Machine-learning estimates, not calculations

crystal & symmetry & case & method & result \\
\hline
β-Ga2O3 & - & Nb replacing a Ga atom paired with Sr in place of one Ga atom & estimated HSE06 & binding energy (positive if they attract) (Fermi level at the conduction band's bottom) 0.12 eV \\
monoclinic HfO2 & - & nearest-neighbour pair of Mo substituting for Hf and one Sc atom in place of a host Hf atom & surrogate HSE06 & binding energy at E_F = the conduction band's bottom -0.42 eV \\
Si2N2O & Cmc21 & F_N-Co_i pair & ML-estimated HSE06 & complex binding energy, F_N(-2) + Co_i(-1) → F_N–Co_i(-3) 0.39 eV \\
zinc-blende SiC & - & one Fe atom in an interstitial position adjacent to Al occupying one Si site & estimated HSE06 & pair binding energy (Al_Si(-1) + Fe_i(+1) → Al_Si–Fe_i(0)) 0.82 eV \\
diamond cubic silicon & Fd-3m, cubic & interstitial vanadium adjacent to interstitial Cu & surrogate HSE06 & binding energy (energy released on pairing) for (Cu_{i}–vanadium_{i}) (q = +2) formed from Cu_{i} (q = +1) + vanadium_{i} (q = +1) 0.09 eV \\
wurtzite GaN & - & single N interstitial directly beside interstitial O & ML-predicted HSE06 & binding energy (positive if they attract) (N_i(-1) + O_i(0) → N_i–O_i(-1)) 1.45 eV \\